Machine-learning estimates, not calculations

vanadium aluminum carbide (0001) (P6₃/mmc)/calcium(110) (Fm-3m) stack by surrogate r2SCAN+rVV10 -> ideal work of separation 2.04 J m-2
thorium silicate (110) (I4₁/amd)/copper selenophosphate (110) (Pmn2₁) stack by surrogate r2SCAN+rVV10 -> ideal work of separation 0.55 J m-2
dirhodium phosphide (110) (Fm-3m)/hafnium(10-11) (P6₃/mmc) stack by surrogate r2SCAN+rVV10 -> ideal work of separation 4.24 J m-2
I41/amd Sn(101) on P-6m2 TaN(10-10) by surrogate r2SCAN+rVV10 -> ideal work of separation 0.98 J m-2
Pm-3m PrCd(111) on P4/nmm PaAs2(001) by surrogate r2SCAN+rVV10 -> ideal work of separation 1.8 J m-2
Pm-3n V3Sb(110) on I4/mmm Pt2Si(112) by surrogate r2SCAN+rVV10 -> ideal work of separation 4.82 J m-2
I4/mmm Pt2Si(100) on Fd-3m TiW(111) [bcc (111)] by surrogate r2SCAN+rVV10 -> ideal work of separation 5.03 J m-2
PrHg(100) (Pm-3m)/scandium trialuminide (100) (Pm-3m) stack by surrogate r2SCAN+rVV10 -> ideal work of separation 2.14 J m-2